Surrogate-model predictions

1. alpha-quartz O2Si, As_Si-B_Si complex: ML-predicted hybrid DFT (HSE06) binding energy Eb for EF = Ev + Eg/2 (> 0 is attractive) 1.44 eV
2. 2H-Se2W (P6_3/mmc, no. 194), Nb_W-Sn_W complex: surrogate hybrid DFT (HSE06) binding energy Eb for n-type limit, EF = Ec (> 0 is attractive) -0.93 eV
3. cubic O3Y2, N_O-Zn_Y complex: surrogate hybrid DFT (HSE06) binding energy Eb for (N_O–Zn_Y)^•• formed from N_O^••• + Zn_Y′ (> 0 is attractive) 2.83 eV
4. hexagonal GaN, F_N-V_N complex: estimated hybrid DFT (HSE06) binding energy Eb for p-type limit, EF = Ev (> 0 is attractive) -1.54 eV
5. CaF2 (Fm-3m), Li on Ca's site next to interstitial H: ML-hybrid DFT (HSE06) binding energy Eb for (Li_Ca–H_i)′′ formed from Li_Ca′ + H_i′ (> 0 is attractive) -0.3 eV
6. rhombohedral AlLaO3 (R-3c, no. 167), Ga_Al-V_O complex: ML-estimated hybrid DFT (HSE06) binding energy Eb for neutral pair from neutral constituents (> 0 is attractive) 0.74 eV
7. hexagonal BN, Li_B-N_B complex: ML-predicted hybrid DFT (HSE06) binding energy Eb for (Li_B–N_B)^× formed from Li_B′ + N_B^• (> 0 is attractive) 3.21 eV
8. tetragonal SrTiO3 (I4/mcm), W on Sr's site next to a vacancy of Ti: surrogate hybrid DFT (HSE06) binding energy Eb for (W_Sr–V_Ti)′ formed from W_Sr^••• + V_Ti′′′′ (> 0 is attractive) 1.08 eV
9. cubic AlAs, Ga_Al-Fe_i complex: ML-estimated hybrid DFT (HSE06) binding energy Eb for (Ga_Al–Fe_i)^• formed from Ga_Al^× + Fe_i^• (> 0 is attractive) 0.08 eV
10. wurtzite AlN (P63mc), Ag on Al's site next to Li on Al's site: estimated hybrid DFT (HSE06) binding energy Eb for (Ag_Al–Li_Al)′ formed from Ag_Al^× + Li_Al′ (> 0 is attractive) 0.61 eV
11. β-CSi, As_C-Mn_i complex: ML-predicted hybrid DFT (HSE06) binding energy Eb for n-type limit, EF = Ec (> 0 is attractive) 0.08 eV
12. cubic InP (F-43m, no. 216), C_i-H_i complex: surrogate hybrid DFT (HSE06) binding energy Eb for neutral pair from neutral constituents (> 0 is attractive) 1.91 eV
13. diamond cubic Si (Fd-3m), Zn on Si's site next to interstitial N: surrogate hybrid DFT (HSE06) binding energy Eb for EF = Ev + Eg/2 (> 0 is attractive) 1.57 eV
14. molybdenite (MoS2) (P6_3/mmc, no. 194), Ga_Mo-In_Mo complex: ML-predicted hybrid DFT (HSE06) binding energy Eb for EF = Ev + Eg/2 (> 0 is attractive) -0.36 eV
15. cubic C (Fd-3m, no. 227), F_C-N_C complex: ML-estimated hybrid DFT (HSE06) binding energy Eb for (F_C–N_C)′ formed from F_C′ + N_C^× (> 0 is attractive) 4.85 eV
16. c-In2O3, defect pair of a substitutional Sn impurity at the In site and a vanadium interstitial defect: ML-hybrid DFT (HSE06) binding energy Eb for (Sn_In–vanadium_i)^•• formed from Sn_In^• + vanadium_i^• (> 0 is attractive) -0.33 eV